These calculated values have been blurred a little, so none is exact

monoclinic HfO2, complex of Ca at a Hf site and substitutional Ca on the Hf sublattice | approximate HSE06 (remark: the host may rearrange around Ca_Hf–Ca_Hf(0); the host may rearrange around Ca_Hf–Ca_Hf(-1)) | thermodynamic 0/-1 level above the valence band: 0.66 eV
α-Al2O3 (space group R-3c), nearest-neighbor pair of a vacancy on the Al site and substitutional Ga on the Al sublattice | approximate HSE06 (remark: Ga_Al–v_Al(+1) can rearrange into a lower defect; Ga_Al–v_Al can rearrange into a lower defect) | ε(+1/0) referenced to the valence band edge: 0.99 eV